ML estimates for known or invented materials (not simulated directly)

ML-r²SCAN+rVV10 run on non-crystalline Si0.87Zr0.13OxNy (N/(N+O) = 0.87) (remark: a learned potential made the glass) finished: E_form = -1.37 eV per atom